Values estimated by a neural network for real and hypothetical materials

According to ML-r2SCAN, the Zr-Al-Co-Ni compound Zr$_{5}$Al$_{2}$Co$_{2}$Ni (Cmcm, no. 63) has a magnetic moment of 0.001 Bohr magnetons per atom.
According to ML-r2SCAN, the Cu-Mg-Al compound Cu$_{15}$MgAl$_{4}$ (P4/mmm, no. 123) has a magnetic moment of 0.000 Bohr magnetons per atom.
According to ML-r2SCAN, Nb$_{16}$SiP$_{7}$Pd$_{8}$ (R3m, no. 160) has a magnetic moment of 0.000 Bohr magnetons per atom.
At the ML-r2SCAN+rVV10 level, CdOCsF (Pnma, no. 62) shows a magnetic moment of 0.000 Bohr magnetons per atom.
At the ML-B3LYP level, the indium aluminum phosphide InAl$_{26}$P$_{27}$ (F$\bar{4}$3m, no. 216) shows a magnetic moment of 0.000 Bohr magnetons per atom.
According to ML-r2SCAN+U, Co$_{3}$FeP$_{4}$O$_{16}$ (Pm, no. 6) has a magnetic moment of 0.001 Bohr magnetons per atom.
According to ML-r2SCAN+U, the copper cobalt oxide Cu$_{15}$CoO$_{16}$ (R$\bar{3}$m, no. 166) has a magnetic moment of 0.009 Bohr magnetons per atom.
According to ML-r2SCAN+D4, Ti$_{3}$Zr$_{2}$Te$_{6}$At$_{4}$ (P$\bar{1}$, no. 2) has a magnetic moment of 0.001 Bohr magnetons per atom.
According to ML-r2SCAN, SnGe2Si (R3m) has a magnetic moment of 0.000 Bohr magnetons per atom.
According to ML-r2SCANh, the scandium indium nitride Sc$_{7}$In$_{5}$N$_{8}$ (P3m1, no. 156) has a magnetic moment of 0.000 Bohr magnetons per atom.
According to ML-r2SCAN, the platinum selenide Pt$_{3}$Se (I$\bar{4}$, no. 82) has a magnetic moment of 0.000 Bohr magnetons per atom.
According to ML-r2SCAN+U+rVV10, the thallium silver vanadium bromide Tl$_{2}$AgVBr$_{6}$ (P$\bar{1}$, no. 2) has a magnetic moment of 0.002 Bohr magnetons per atom.